Every entry in this file is a machine-learned estimate of what the listed functional would return, not a calculated or measured result. Some random noise has been added.

We report the ML-predicted HSE06 neutral complex binding energy for a complex of a vacant Zr site and Se occupying one O site at nearest-neighbour separation in monoclinic ZrO2 as 5.9 eV.
Going by ML-predicted HSE06, the binding energy for H at a site normally held by O and interstitial Li on neighbouring sites in rutile TiO2 (remark: all defects neutral) should be 1.7 eV.
With the ML-predicted HSE06 functional, the pair binding energy for the 1NN complex of one Sc atom in an interstitial position with substitutional F on the O site in hexagonal La2O3 (remark: all defects neutral) works out to 1.0 eV.
For the nearest-neighbour configuration of Ni on the W sublattice and an added Ru atom on top of the layer in monolayer WSe2 (remark: all defects neutral), the binding energy expected from ML-predicted HSE06 is 3.64 eV.
Modelling substitutional Pd on the Mo site immediately neighbouring the Sc_i defect in bulk 2H-MoS2 with ML-predicted HSE06, one finds that the pair stabilization energy (energy saved by combining two neutral defects into a neutral complex) is about 1.9 eV.
